# Predictions of a model fitted to DFT for materials that may not exist (not simulated directly)

We ran ML-r²SCAN+rVV10 on face-centered cubic aluminum(100)/zinc-blende silver iodide (111)B (remark: this method failed a lab check) and found that its interface separation energy is 0.61 J m-2.
We ran ML-r²SCAN+rVV10 on monolayer Sb2Te3 on HfTe2 and found that its W$_{ad}$ (unrelaxed) is 0.25 J m-2.
We ran ML-r²SCAN+rVV10 on non-crystalline Sn$_{91}$Ag$_9$ (at.%) (remark: a learned potential made the glass) and found that its material density is 6.27 g/cm³.
When the neutral Ga vacancy in Ag$_2$Ga$_2$SeS$_3$ (C2) (in the gallium-rich limit) is calculated with ML-DFT (r2SCAN), the E$_f$ is 4.40 eV.
When Pm2GeBr2 (P-3m1) is calculated with ML-r²SCAN+rVV10, the valence-band hole effective mass is 1.13 m₀.
We ran an ML model of the study of a defect (r²SCAN+rVV10, against HSE06's band edges) on a Bi-on-Ge substitution in germanium diselenide (Fdd2) (remark: further charges may be stable) and found that its mid-gap defect formation energy in the most favourable chemical-potential limit is 1.24 eV.
We ran ML-hybrid DFT (HSE06) on the (101) face of FrK$_2$Te$_2$W$_4$O$_{18}$ (P2$_1$) (from the bulk band edges) and found that its valence band maximum below the vacuum level is 6.67 eV.
When amorphous Si64P18Co13Y5 oxide is calculated with ML-r²SCAN+rVV10 (remark: a learned potential made the glass), the Young's modulus E is 62 GPa.
When Ga$_{14}$Sb$_{18}$Se$_{53}$S$_{15}$ glass (at.%) is calculated with ML-r²SCAN+D3 (remark: a learned potential made the glass), the energy of formation is -0.27 eV/atom.
When Cs$_2$KSr$_2$CuTe$_4$ (C2) is calculated with ML-DFT (r2SCAN), the shear modulus G is 9.6 GPa.
When a nickel(100) contact to single-layer hafnium disulfide is calculated with ML-r²SCAN+rVV10, the W$_{ad}$ (unrelaxed) is 1.76 J m-2.
When orthorhombic disilicon dinitride oxide (110)/t-ZrO$_2$(001), lattice match 2 is calculated with ML-r²SCAN+rVV10 (remark: this method failed a lab check), the interface separation energy is 2.58 J m-2.
We ran ML-DFT (r2SCAN) on GaInSe$_3$ (Cc) and found that its average LTC at 300 K excluding isotope scattering, from r2SCAN Boltzmann transport calculations is 3.02 W m⁻¹ K⁻¹.
When P63/mmc Hf(10-11) on Fm-3m Mg2Ge(111) is calculated with ML-r²SCAN+rVV10 with HSE06 band edges (remark: this method failed a lab check), the n-type SBH is -0.06 eV.
When Hf3Sb on amorphous HfSiO4 is calculated with ML-DFT (r2SCAN) (remark: a learned potential made the glass; this method failed a lab check), the effective workfunction Φ$_{eff}$ is 3.92 eV.
We ran ML-DFT (r2SCAN) on Zn in Pt at 500 K and found that its ΔG$_{seg}$ (bulk → GB) is 0.01 eV.
We ran ML-r²SCAN+rVV10 on Rb2InAgBr2Cl4 (P-1) and found that its predicted electronic band gap is 1.84 eV.
When orthorhombic distrontium silicide (100)/cubic copper tantalum sulfide (100) is calculated with ML-r²SCAN+rVV10 (remark: this method failed a lab check), the interface separation energy is 1.37 J m-2.
We ran ML-r²SCAN+rVV10 on Ge$_2$Sb$_2$Se$_6$ (P2$_1$/c) (temp. 300 K) and found that its lattice thermal conductivity κ$_l$ in the absence of isotopic disorder is 0.82 W m⁻¹ K⁻¹.
We ran ML-DFT (r2SCAN) on the (010) surface of FeAlGe2 (Cmmm) and found that its surface formation energy is 1.02 J m-2.
When a neutral In vacancy in BaInGe2 (Pnma) (In-rich) is calculated with ML-DFT (r2SCAN), the E$_f$ is 0.80 eV.
We ran ML-DFT (r2SCAN) on the (100) face of CaSbO$_3$ (Pm-3m) and found that its r2SCAN-calculated hydrogen adsorption energy ΔE_H is -0.59 eV.
When a dilute Os impurity in iron (Fm-3m) is calculated with ML-DFT (r2SCAN), the heat of solution with respect to the pure elemental solute is 0.43 eV.
We ran ML-HSE06 + SOC on AlAs0.8125P0.1875/Al0.0625Ga0.9375As0.875P0.125 on GaAs(001) (remark: this method failed a lab check) and found that its valence-band offset (AlAs$_{0.8125}$P$_{0.1875}$ minus Al$_{0.0625}$Ga$_{0.9375}$As$_{0.875}$P$_{0.125}$) is -0.58 eV.